Estimated by a model fitted to DFT

| compound | space group | case | functional | migration barrier [eV] |
|---|---|---|---|---|
| wurtzite beryllium oxide | - | diffusion of O-site F via O vacancies, 1+ charge state | ML-predicted r2SCAN | 4.73 |
| corundum alumina | - | Ru<sub>i</sub> diffusion, 3+ charge state | estimated HSE06 | 4.05 |
| Ga2O3 | C2/m | Ta migration by the vacancy mechanism, β-phase, on Ga's site, paired with a vacancy of Ga, charge -1 | ML-r2SCAN | 2.72 |
| garnet YAG | - | As<sub>i</sub> diffusion, 5+ charge state | surrogate r2SCAN | 1.68 |
| zinc selenide | - | Sn<sub>i</sub> diffusion, 2+ charge state | ML-predicted r2SCAN | 0.96 |
| orthorhombic yttrium fluoride | - | W<sub>i</sub> diffusion, 6+ charge state | ML-estimated r2SCAN | 2.7 |
| aluminum nitride | - | diffusion of Al-site Fe via Al vacancies, 1- charge state | estimated r2SCAN | 2.84 |
| orthorhombic nickel monosilicide | - | diffusion of Si-site Ti via Si vacancies | ML-estimated r2SCAN | 1.62 |
| fluorite-type cobalt disilicide | - | diffusion of Si-site Cd via Si vacancies | surrogate r2SCAN | 1.94 |
| β-silicon nitride | - | Sb<sub>i</sub> diffusion, 3+ charge state | ML-estimated r2SCAN | 0.4 |
| SiC | F-43m | Au migration by the vacancy mechanism, 3C, on C's site, paired with a vacancy of C, charge +1 | ML-r2SCAN | 4.49 |
| hexagonal boron nitride | - | diffusion of N-site Cl via N vacancies, 1- charge state | surrogate r2SCAN | 5.78 |
| cadmium telluride | - | Hf<sub>i</sub> diffusion, neutral charge state | surrogate HSE06 | 1.09 |
| hexagonal lanthanum oxide | - | Cl<sub>i</sub> diffusion, 3+ charge state | estimated r2SCAN | 1.5 |
| tetragonal tin monoxide | - | Br<sub>i</sub> diffusion, 1+ charge state | ML-predicted HSE06 | 0.74 |
| Si2N2O | Cmc21 | Sc migration by the interstitial mechanism, orthorhombic, charge +3 | ML-HSE06 | 1.02 |